ML-r²SCAN and r²SCAN+rVV10 predicts that orthorhombic S1 Se3 Zn4 in Pmn21 has a static dielectric constant of 9.1. ML-r²SCAN+rVV10 with HSE06 band edges gives hydrogen at an interstitial site in monoclinic magnesium cadmium telluride MgCdTe2 in Cm (growth conditions most conducive to defect formation) (remark: further charges may be stable) a formation energy with Fermi level in mid gap of 1.98 eV.